# Neural-network predictions (not calculations)

We ran ML-r2SCAN on Ti3ZnGa2 [P4/mmm] and found that its rms band velocity at the Fermi level is 4.7 ×10⁵ m/s.

When C₁₀H₁₃N₅OS [C2, monoclinic] is calculated with ML-HSE06, the optical birefringence is 0.30.

We ran ML-r²SCAN+U shifted to the HSE06 gap on BiCa2CuO6 [R3] and found that its refractive index at 589 nm for light polarized along c is 2.5.

When V2SnFe3 [R-3m] is calculated with ML-r2SCAN, the absorptive part of the interband relative permittivity at 5 eV is 8.5.